Learned estimates of DFT results for known or invented materials (not calculations):

SrCu2AlS4 in I-42m, #121 | ML-DFT-r2SCAN | crystal density 3.90 g/cc
Ba3HfIr2O9 in P63/mmc, #194 | ML-DFT-r2SCAN | vib. free energy (100 K) 53.6 meV/atom
Ba5Au4In in Cccm, #66 | ML-DFT-r2SCAN | reflectance at the dip 24.2 %
Y2OTe2 in P21/c, #14, 300 K | ML-DFT-r2SCAN | median phonon group velocity (heat-carrying modes) 2.03 km s⁻¹
Sc4RhPd in P4/mmm | ML-DFT-r2SCAN | absorptive part of the interband relative permittivity at 2 eV 10.9
Cs3Co6H12Se4Cl in P63mc, #186 | ML-DFT-r2SCAN | IR intensity of the most intense mode 1988 km/mol
Y3Nb5Co15Cu6B in R3m | ML-DFT-r2SCAN | maximum Drude plasma frequency 1.95 eV
Zr10In2Te4S3O9 in R-3m, #166 | ML-DFT-r2SCAN | Debye temperature (ΘD) 305 K